Q: What does ML-r2SCAN give for the scandium magnesium phosphide ScMg5P2 (Immm)?
A: The reflectance at the dip is 44.7 %.

Q: What does ML-r2SCAN give for the strontium vanadium gallium germanide Sr2V4GaGe3 (Pmn21)?
A: The reflectance at the dip is 43.4 %.

Task: estimate the ML-r2SCAN result for CaPt2Hg4 intermetallic (P42/mnm).
Answer: reflectance at the dip 46.6 %

Q: What does ML-r2SCAN give for Ba4AgAl3 intermetallic (Pmm2)?
A: The reflectance at the dip is 42.0 %.

Task: estimate the ML-r2SCAN result for Hf4SnAs3 (Pm-3m).
Answer: reflectance at the dip 39.8 %

Task: estimate the ML-r2SCAN result for the calcium magnesium gallium silicide Ca9Mg7GaSi31 (Immm).
Answer: reflectance at the dip 41.9 %

Q: What does ML-r2SCAN give for Zr2RhPd intermetallic (Fm-3m)?
A: The reflectance at the dip is 27.8 %.

Q: What does ML-r2SCAN give for Cu2Pt4ZnGa3 intermetallic (P-4m2)?
A: The reflectance at the dip is 46.1 %.

Task: estimate the ML-r2SCAN+rVV10 result for CaLa2Ta3 (P-3m1).
Answer: reflectance at the dip 51.4 %

Task: estimate the ML-r2SCAN result for BaCaAg2In2 intermetallic (P-3m1).
Answer: reflectance at the dip 46.3 %

Task: estimate the ML-r2SCAN result for Ta3Ge6B5W12 (R-3m).
Answer: reflectance at the dip 48.3 %

Task: estimate the ML-r2SCAN result for Rh6IrPd5 intermetallic (Cmmm).
Answer: reflectance at the dip 72.5 %

Task: estimate the ML-r2SCAN result for La12Ag6Co intermetallic (Cmmm).
Answer: reflectance at the dip 52.3 %

Task: estimate the ML-r2SCAN result for Mn2ZrAl6 intermetallic (Amm2).
Answer: reflectance at the dip 52.1 %

Task: estimate the ML-r2SCAN result for La4Zr8Ga3Pt3N6 (I-4m2).
Answer: reflectance at the dip 41.6 %

Task: estimate the ML-r2SCAN result for TaPdCu4 intermetallic (F-43m).
Answer: reflectance at the dip 50.3 %

Q: What does ML-r2SCAN give for La2CoAl8 intermetallic (P4/mmm)?
A: The reflectance at the dip is 56.2 %.

Task: estimate the ML-r2SCAN result for LaYSn2Ru2 (Cm).
Answer: reflectance at the dip 42.8 %

Q: What does ML-r2SCAN give for CuMnAs2 (P4/nmm)?
A: The reflectance at the dip is 48.2 %.

Task: estimate the ML-r2SCAN result for Ca2PdZn3 intermetallic (P63/mmc).
Answer: reflectance at the dip 58.4 %

Task: estimate the ML-r2SCAN result for Co4Ga5 intermetallic (I4/mmm).
Answer: reflectance at the dip 39.2 %

Task: estimate the ML-r2SCAN result for the barium strontium gold silicide BaSrAuSi3 (Fmmm).
Answer: reflectance at the dip 37.4 %

Task: estimate the ML-r2SCAN result for the zirconium titanium antimonide Zr3Ti2Sb3 (P63/mcm).
Answer: reflectance at the dip 39.4 %

Q: What does ML-r2SCAN+rVV10 give for La4SiSbSe2 (Pmmm)?
A: The reflectance at the dip is 28.5 %.

Task: estimate the ML-r2SCAN result for Sr2LaAu2In2 intermetallic (R-3m).
Answer: reflectance at the dip 36.7 %

Q: What does ML-r2SCAN give for Sc4CSb2 (I4/mmm)?
A: The reflectance at the dip is 30.4 %.

Task: estimate the ML-r2SCAN result for ScTiFePt intermetallic (F-43m).
Answer: reflectance at the dip 45.5 %

Task: estimate the ML-r2SCAN result for NbTi6Cu5 (Cm).
Answer: reflectance at the dip 49.2 %

Task: estimate the ML-r2SCAN result for the platinum zirconium germanide Pt2ZrGe (Cmcm).
Answer: reflectance at the dip 48.0 %

Q: What does ML-r2SCAN give for Mg3Zn2Ag18 intermetallic (Fd-3m)?
A: The reflectance at the dip is 48.3 %.

Task: estimate the ML-r2SCAN result for Na4Pd2O (P4/nmm).
Answer: reflectance at the dip 32.3 %

Q: What does ML-r2SCAN give for LaNb2Ga9 (P6/mmm)?
A: The reflectance at the dip is 52.8 %.